Machine-learning estimates, not calculations

ML-estimated r2SCAN+rVV10 predicts that MgPd(110)/CuTe(001) has a separation work of 1 J/m^2.
ML-estimated r2SCAN+rVV10 predicts that Zr2InN(0001)/TeO3(0001) (remark: this method failed a lab check: work of separation) has a separation work of 8 J/m^2.
ML-estimated r2SCAN+rVV10 predicts that Fe(110)/Cu3PSe4(010) (remark: this method failed a lab check: work of separation) has a separation work of 2.1 J/m^2.
ML-estimated r2SCAN+rVV10 gives Ti3O(0001)/Ru2B3(10-11) a separation work of 5.9 J/m^2.
ML-estimated r2SCAN+rVV10 predicts that the Ti-terminated Ti3SiC2(0001) (312 MAX type)–Sc(0001) interface (remark: this method has passed no lab check, and failed one on pairs that react) has an ideal work of separation (W_sep) of 3.1 J/m^2.
ML-estimated r2SCAN+rVV10 gives P-3m1 HfS2(0001) on I41/amd ZrSiO4(110) a separation work of 0.2 J/m^2.
ML-estimated r2SCAN+rVV10 gives Ti3Se4(10-10)/Ti2Se(100) a separation work of 1.7 J/m^2.
ML-estimated r2SCAN+rVV10 predicts that LaCu2(10-11)/NbRu(111) has a separation work of 3.5 J/m^2.
ML-estimated r2SCAN+rVV10 predicts that Sn(100)/LiZn(110) has a separation work of 1.4 J/m^2.
ML-estimated r2SCAN+rVV10 gives I41/amd Sn(110) on I-43d Y2C3(100) a separation work of 1.9 J/m^2.
ML-estimated r2SCAN+rVV10 predicts that Ta(110)/RbBr(100) (remark: this method failed a lab check: work of separation) has a separation work of 0.4 J/m^2.
ML-estimated r2SCAN+rVV10 predicts that Pm-3m BaNbO3(100) on Fm-3m K2SiF6(110) (remark: this method failed a lab check: work of separation) has a separation work of 0.6 J/m^2.
ML-estimated r2SCAN+rVV10 predicts that VTc(100)/NiAs(10-10) has a separation work of 3.9 J/m^2.
ML-estimated r2SCAN+rVV10 gives Au(110)/TiSi2(001) [Cmcm] a separation work of 2.5 J/m^2.
ML-estimated r2SCAN+rVV10 predicts that the YTaO4(−111) (M′-fergusonite type)–TiN(001) interface (remark: this method failed a lab check: a work of adhesion's change between two substrates) has an ideal work of separation (W_sep) of 1.1 J/m^2.
ML-estimated r2SCAN+rVV10 gives AuSn(10-10)/ScGe(111) a separation work of 1.4 J/m^2.
ML-estimated r2SCAN+rVV10 predicts that P-3m1 Zr5Te6(10-10) on Cmc21 BaZnF4(110) (remark: this method failed a lab check: work of separation) has a separation work of 0.8 J/m^2.
ML-estimated r2SCAN+rVV10 gives Ba2ZrO4(001)/LaN(100) a separation work of 0.5 J/m^2.
ML-estimated r2SCAN+rVV10 gives I41md NbP(001) on Cmcm CrB(010) a separation work of 4.7 J/m^2.
ML-estimated r2SCAN+rVV10 predicts that TiSi2(001) [Cmcm]/NiGe(011) has a separation work of 2.1 J/m^2.
ML-estimated r2SCAN+rVV10 gives TiSi2(010) [Fddd]/BaZnF4(010) (remark: this method failed a lab check: work of separation) a separation work of 0.7 J/m^2.
ML-estimated r2SCAN+rVV10 predicts that P63/mmc WB2(0001) on I4/mmm Dy2O2Te(103) (remark: this method failed a lab check: work of separation) has a separation work of 2.4 J/m^2.
ML-estimated r2SCAN+rVV10 gives MoP(10-10)/RuO2(101) a separation work of 2.2 J/m^2.
ML-estimated r2SCAN+rVV10 predicts that Fm-3m Al(111) on Pnma ZrGe(001) has a separation work of 1.9 J/m^2.